Neither calculated nor measured, every value below is a machine-learned model's estimate of what the named method would find. Some random noise has been added.

Applied to the Mg2As2V complex in diamond cubic Si (Fd-3m), estimated HSE06 gives the total neutral-cluster binding energy as 7.3 eV.
Question: For lithium on the silicon site next to magnesium on the silicon site in zinc-blende Si0.5Ge0.5 (an ordered alloy), what is the Eb for neutral pair from neutral constituents (positive = bound) in estimated HSE06? Answer: about 1.2 eV.
Result for interstitial oxygen trapped by a dopant-vacancy complex of composition Sn3V in germanium, estimated HSE06 level, neutral-interstitial binding energy: 1.5 eV.
The value we adopt for the estimated HSE06 E$_{bind}$ (isolated defects minus complex) for neutral defects of a nearest-neighbor $\mathrm{Cu_{Si}}$–$\mathrm{Ba_{Ge}}$ pair in zinc-blende Si$_{0.5}$Ge$_{0.5}$ (ordered arrangement of the alloy atoms) is about 2.0 eV.
Here the sequential binding energy (energy with which the preformed neutral cluster holds one further neutral interstitial) for the boron interstitial attached to the dopant-decorated vacancy Bi2V in diamond-cubic Ge is given by estimated HSE06 as 3.60 eV.
For Ni_{i}–Ti_{i} in diamond-cubic germanium (Fd-3m, cubic), we find the estimated HSE06 binding energy (neutral defects, energy cost of separating the pair) to be 0.88 eV.
Question: For interstitial carbon paired with interstitial silver in Si-I, what is the binding energy for neutral defects (positive means attraction) in estimated HSE06? Answer: about 0.91 eV.
Q: What is the estimated HSE06 Eb (positive if bound) for neutral defects for the Nb_Si–Cr_i pair in diamond cubic elemental silicon? A: 1.6 eV.
The estimated HSE06 number for the binding energy of the complex (neutral pair from neutral constituents, positive means attraction) of S on Ge's site next to vanadium on Ge's site in zinc-blende SiGe (F-43m, an ordered alloy) is 1.1 eV.
Within estimated HSE06, the complex binding energy for neutral defects (isolated defects minus complex) for an Au(Si)-Pd(Ge) pair in zinc blende SiGe (F-43m, #216, an ordered alloy) comes to 0.6 eV.
Result for substitutional B adjacent to substitutional Se in α-germanium, estimated HSE06 level, complex binding energy (energy cost of separating the pair) for neutral defects: 1.1 eV.
In estimated HSE06, the binding energy of the complex (neutral pair from neutral constituents, isolated defects minus complex) associated with P on Ge's site next to interstitial Ni in zinc-blende SiGe (F-43m, an ordered alloy) is 0.7 eV.
For interstitial Nb complexed with a substitutional Re dopant in diamond-cubic germanium, the estimated HSE06 association energy (neutral pair from neutral constituents, energy cost of separating the pair) is 2.6 eV.
